{"compound": "Sr2La7", "space_group": "P-31m", "method": "ML-r2SCAN meta-GGA", "Poisson's ratio": 0.238}
{"compound": "Fe2Ir5Pt", "space_group": "Pbam", "method": "ML-r2SCAN meta-GGA", "volume-specific absorption cross-section σ_abs/V of a small sphere in H₂O (700–1350 nm) [μm²/μm³]": 2.24}